| compound | symmetry | system | functional | result |
|---|---|---|---|---|
| Rb2Bi4Se7 | P21/m | - | ML-r2SCAN+rVV10 | highest longitudinal phonon frequency at gamma 192 cm-1 |
| tetragonal MnMg$_{5}$ | P4/mmm | - | ML-r2SCAN meta-GGA | least unscreened plasma energy over polarisations 5.51 eV |
| monoclinic Ba$_{6}$OPd$_{4}$ | Pm | - | ML-r2SCAN+rVV10 | Debye temperature 154 K |
| Be2Si2As3Sb | P1 | at 300 K | ML-r2SCAN meta-GGA | lattice thermal conductivity 65 W/(m K) |